Properties predicted by machine learning

ML-r2SCAN run on Sn4Pt4K3 [Cmc2_1, orthorhombic] finished: formation energy from the elements = -0.49 eV atom⁻¹